Ca6Nd4Ti5Mn5O30 [Cmc21]
functional: ML-r²SCAN + SOC
remark: 4f levels left out
electronic band gap at the r2SCAN+SOC level: 0.7 eV

C2H9ClFeN3O3P [P-1]
functional: ML-r²SCAN + SOC
electronic band gap at the r2SCAN+SOC level: 2.3 eV

Mg3Si7B2RuO10F10 [P-1]
functional: ML-r²SCAN + SOC
electronic band gap at the r2SCAN+SOC level: 3.5 eV

Na2MgO2 [P21/c]
functional: ML-r²SCAN + SOC
electronic band gap at the r2SCAN+SOC level: 3.0 eV